A fitted model's guesses for possibly hypothetical materials

## (021)-oriented orthorhombic Pb₂IBrF₂ surface (space group Ibam)
ML-r2SCAN+rVV10 results
valence band maximum below the vacuum level: 6.6 eV

## (101̄0)-oriented hexagonal lithium magnesium chloride LiMgCl₃ surface (space group P6₃/mmc)
ML-r2SCAN+rVV10 results
valence band maximum below the vacuum level: 7.8 eV

## (101)-oriented orthorhombic rubidium cadmium iodide RbCdI₃ surface (space group Pnma)
ML-r2SCAN+rVV10 results
valence band maximum below the vacuum level: 6.1 eV

## (201̄)-oriented monoclinic lanthanum zirconium oxide La₂Zr₂O₇ surface (space group C2/m)
ML-r2SCAN results
valence band maximum below the vacuum level: 6.1 eV

## (101̄0)-oriented trigonal Sr₃InGa₃O₆(SbO₄)₂ surface (space group P321)
ML-PBEsol results
valence band maximum below the vacuum level: 6.1 eV

## (001)-oriented orthorhombic MgSb₂S₄ surface (space group Pnma)
ML-r2SCAN+rVV10 results
valence band maximum below the vacuum level: 5.9 eV

## (111)-oriented monoclinic thallium beryllium lanthanum oxide TlBe₂LaO₄ surface (space group Pc)
ML-r2SCAN results
valence band maximum below the vacuum level: 5.0 eV

## (110)-oriented tetragonal Si₃P₂N₂ surface (space group I4̄)
ML-r2SCAN+rVV10 results
valence band maximum below the vacuum level: 5.8 eV

## (100)-oriented monoclinic Hg₂TeCl₃ surface (space group P2₁/c)
ML-r2SCAN results
valence band maximum below the vacuum level: 6.9 eV

## (001)-oriented orthorhombic calcium aluminum oxide CaAl₂O₄ surface (space group Pnma)
ML-r2SCAN results
valence band maximum below the vacuum level: 5.9 eV

## BiTiBO5 (space group C2/c), (100) surface
ML-r2SCAN results
valence band maximum below the vacuum level: 6.3 eV

## (211)-oriented triclinic chromium oxide CrO₃ surface (space group P1̄)
ML-r2SCAN results
valence band maximum below the vacuum level: 8.6 eV

## (110)-oriented tetragonal calcium oxide CaO₂ surface (space group P4₂/mnm)
ML-r2SCAN results
valence band maximum below the vacuum level: 4.7 eV

## (100)-oriented tetragonal BeIn₂Si₇N₁₂ surface (space group P4̄m2)
ML-r2SCAN results
valence band maximum below the vacuum level: 5.6 eV

## (404̄1)-oriented rhombohedral Na₆PoO₆ surface (space group R3̄)
ML-r2SCAN results
valence band maximum below the vacuum level: 4.1 eV

## (101̄0)-oriented hexagonal lanthanum iodide LaI₃ surface (space group P6₃/m)
ML-r2SCAN+rVV10 results
valence band maximum below the vacuum level: 6.6 eV

## (102̄)-oriented monoclinic lithium samarium iron oxide LiSm₂FeO₆ surface (space group P2₁/c)
ML-r2SCAN results
remark: 4f levels left out
valence band maximum below the vacuum level: 5.6 eV

## Hg3P2Se6 (space group C2/m), (001) surface
ML-r2SCAN results
valence band maximum below the vacuum level: 5.6 eV

## (110)-oriented chalcopyrite GaAlP₂ surface
ML-r2SCAN+rVV10 results
valence band maximum below the vacuum level: 5.8 eV

## Ba2NpS6 (space group P42/nmc), (001) surface
ML-r2SCAN+rVV10 results
valence band maximum below the vacuum level: 5.1 eV

## (101̄1)-oriented hexagonal barium copper phosphide BaCuP surface (space group P6̄m2)
ML-r2SCAN results
valence band maximum below the vacuum level: 2.5 eV

## (411̄)-oriented triclinic C₁₄H₁₀N₄O₄ surface (space group P1̄)
ML-r2SCAN+rVV10 results
valence band maximum below the vacuum level: 5.9 eV

## Al2TcCl6 (space group Fm-3m), (331) surface
ML-r2SCAN+rVV10 results
valence band maximum below the vacuum level: 6.2 eV

## (110)-oriented orthorhombic cesium palladium telluride Cs₂PdTe₂ surface (space group Pmmn)
ML-r2SCAN+rVV10 results
valence band maximum below the vacuum level: 3.1 eV

## (403̄)-oriented monoclinic bismuth copper oxide Bi₃CuO₆ surface (space group C2/m)
ML-r2SCAN+U results
valence band maximum below the vacuum level: 5.5 eV

## (0001)-oriented trigonal MnSb₂Te₃Se surface (space group P31m)
ML-r2SCAN+rVV10 results
valence band maximum below the vacuum level: 5.0 eV

## Na3Li3P2O8 (space group I222), (110) surface
ML-r2SCAN results
valence band maximum below the vacuum level: 5.1 eV

## (1110)-oriented tetragonal zirconium technetium bismuth oxide Zr₈Tc₃Bi₂O₂₅ surface (space group I4̄m2)
ML-r2SCAN results
valence band maximum below the vacuum level: 5.0 eV

## (110)-oriented cubic Ca₃Mg₃Te₂O₁₂ surface (space group Ia3̄d)
ML-PBEsol results
valence band maximum below the vacuum level: 5.1 eV

## (001)-oriented monoclinic Ga₅As₃Se₃ surface (space group Cm)
ML-r2SCAN+rVV10 results
valence band maximum below the vacuum level: 5.7 eV

## YCrNbO7 (space group P-1), (102) surface
ML-r2SCAN+rVV10 results
valence band maximum below the vacuum level: 7.7 eV

## (001)-oriented orthorhombic PNS surface (space group P2₁2₁2₁)
ML-r2SCAN+D4 results
valence band maximum below the vacuum level: 7.1 eV